Estimates, from a fitted model

Columns: ML-estimated characteristic Debye temperature [K]; ML-estimated melting temperature [K]; ML-estimated isotropic shear modulus [GPa]; ML-estimated bulk modulus B [GPa]; ML-estimated mean atomic volume [Å³/atom]
Bi3 Mn1 Pt1, 113, 814, 13, 50.0, 25.6
F1 Sb2, 189, 676, 16, 35.5, 24.2
GeBe (P213), 474, 1069, 58, 94, 13.66
Ir0.522Ti0.058Rh0.36Se2, 248, 1420, 46, 113, 19.10
Bi0.4Sn0.6Se0.53Te0.47, 159, 848, 17, 40.0, 30.1
Cr1 Cu2 Ti1, 386, 1329, 57, 132, 13.31
Mo1 S2 Tl1, 204, 1260, 27, 60, 20.7
Ge4 O3 Pd4, 286, 1104, 42, 118, 14.55